Surrogate-model predictions

crystal & method & work of separation (WoS) [J/m^2] \\
\hline
Rh2P(110)/PtSi(100) stack & ML-predicted r2SCAN+rVV10 & 2.84 \\
Cr3Si(100)/Ga(001) stack & ML-predicted r2SCAN+rVV10 & 3.14 \\